Machine-learning estimates, not calculations

## 2H-WS2 (P63/mmc), Al replacing a W atom next to Ga substituting for W
ML-HSE06 results
remark: shallow levels aren't counted
transition level above valence band (-1/-2): 0.57 eV

## C (Fd-3m), single Ni interstitial paired with the Ti-on-C substitution at nearest-neighbour distance
ML-predicted HSE06 results
remark: shallow levels aren't counted
position of the +1/0 level above the VBM: 2.17 eV

## monoclinic ZrO2 (P21/c), O vacancy next to an extra, interstitial Fe atom
ML-predicted HSE06 results
remark: shallow levels aren't counted
ε(+1/0) above the valence band maximum: 4.01 eV

## HfZrO4 (Pc), one Ga atom in place of a host Hf atom next to a single Sb atom replacing Zr, an ordered alloy
ML-HSE06 results
remark: shallow levels aren't counted
transition level above valence band (-2/-4): 5.38 eV

## monoclinic hafnium dioxide, vanadium at an interstitial site paired with substitutional Lu on the Hf site
ML-HSE results
remark: shallow levels aren't counted
transition level ε(0/1-) measured from the VBM: 4.25 eV

## anatase (TiO2), In_Ti-Cl_i complex
ML-estimated HSE06 results
remark: shallow levels aren't counted
-1/-2 ionization level above the VBM: 3.35 eV

## rutile GeO2, complex of interstitial Cu and an extra, interstitial H atom
ML-predicted HSE06 results
remark: shallow levels aren't counted
+3/+2 ionization level above the VBM: 1.34 eV

## cubic ZnS, Ga_Zn-V_S complex
ML-estimated HSE06 results
remark: shallow levels aren't counted
transition level above valence band (+3/+1): 0.82 eV